Approximate values: calculated results with some random noise added.

For reference, the approximate r2SCAN trap level E_t − E_v (+1/0) for Al incorporated on the Zn sublattice next to a Zn vacancy defect in ZnO (zinc monoxide) is -0.4 eV.
As for P incorporated on the C sublattice next to vanadium incorporated on the Si sublattice in 4H-carborundum, the E_b for (P_C-vanadium_Si) (q = +1) from P_C (q = +1) + vanadium_Si (q = 0) (energy released on pairing) with approximate HSE06 comes out at 0.9 eV.
With the approximate HSE06 functional, the metastable trap level E_t − E_v (+2/+1) for F incorporated on the O sublattice next to F incorporated on the O sublattice in ordered Hf0.5Zr0.5O2 (Pc, ordered alloy) works out to about 5.28 eV.
For the unrelaxed work of adhesion of the Pt3Sn (111)/1L-SnS junction (remark: the sheet didn't stay whole), approximate r2SCAN+rVV10 yields 1.7 J/m2.
The table lists the approximate r2SCAN with HSE06 band edges p-SBH for the largely disordered LaRe/ZrO2 interface, interfacial oxygen 7 nm⁻² (remark: a learned potential made the glass; doubtful) as 4.63 eV.
The value we adopt for the approximate r2SCAN segregation energy from bulk Ge of nitrogen occupying the germanium site at the interface of GaAs grown on (001)-oriented germanium (1.55 x 10^14 cm^-2) is -0.4 eV.
Note on Y on Al's site next to Y on Al's site in alpha-Al2O3 (R-3c): E_b for (Y_Al-Y_Al) (q = +1) from Y_Al (q = 0) + Y_Al (q = +1) (energy released on pairing) with approximate r2SCAN is 0.31 eV.
